# Output of a DFT surrogate for known or invented materials

1T-TaSe₂ contact to monolayer α-In₂Se₃ (octahedral In down) / ML-r²SCAN+rVV10 with HSE06 band edges (remark: this method failed a lab check) / electron barrier -0.1 eV
BaHf2O5 (C2/m), La on Ba's site / ML-DFT-HSE06 (remark: further charges may be stable) / transition level above valence band (+1/0) 4.9 eV
Hf₃As (100) surface (C2/c, No. 15) / an ML model of the study of adsorption in HSE06+D4 (starting from r²SCAN's structures) / adsorption energy of S by HSE06+D4 -3.9 eV
ScPdTl (Pbcm, No. 57) / ML-DFT-r2SCAN / shear modulus 29 GPa
Ca₄CrV₃O₁₂ (P1̄, No. 2) / ML-DFT-r2SCAN / plasma frequency 1.3 eV
SiTe₂ (0001) (P3̄m1) deposited on Ca₂Ge (011) (Pnma) / ML-r²SCAN+rVV10 (remark: this method failed a lab check) / work of separation 1.3 J/m²
NaLiPaCl₆ (P3̄1c, No. 163), Si-on-Li substitution / ML-r²SCAN+rVV10 with HSE06 band edges (remark: further charges may be stable) / transition level above valence band (0/-1) 3.0 eV
Ce₃OsF (113) surface (Fmmm, No. 69) / ML-DFT-r2SCAN / work function 2.7 eV
SrO (100) (Fm3̄m) covered by Nb₅Te₄ (100) (I4/m) / ML-r²SCAN+rVV10 with HSE06 band edges (remark: this method failed a lab check) / electron barrier 3.3 eV
BaAl₃CdIn₃F₂₂ (311) surface (Fm3̄m, No. 225) / ML-DFT-r2SCAN / ionization potential 8.7 eV
interface of Ca₀.₅Ba₀.₅ZrO₃ with PbTi₀.₅Hf₀.₅O₃, pseudomorphic on SrTiO₃(001) / an ML model of a dielectric-dependent hybrid + SOC (remark: this method failed a lab check) / hole barrier from the first layer into the second -1.4 eV
BaZr₂O₅ (Pnma, No. 62), Si-on-Ba substitution, in the growth that favours it most / ML-r²SCAN with HSE06 band edges (remark: further charges may be stable) / formation energy with Fermi level in mid gap 1.0 eV
MgS0.9375Se0.0625/Al0.3125Ga0.6875As0.1875P0.8125 on GaAs(001) / ML-HSE06 + SOC (remark: this method failed a lab check) / electron barrier from the first layer into the second -0.4 eV
GaP (110) (F4̄3m)/BaHfN₂ (001) (P4/nmm) junction, fit 2 / ML-r²SCAN+rVV10 with HSE06 band edges / valence offset (film less substrate) -1.3 eV
a-In₂₆.₁Ta₇.₆Zn₄.₂O₆₂.₂ / ML-r²SCAN+rVV10 (remark: a learned potential made the glass) / formation energy -2.1 eV/atom
bilayer MgCl2 (group 164) / ML-r²SCAN+rVV10 (remark: this method failed a lab check) / work of separation 0.17 J/m²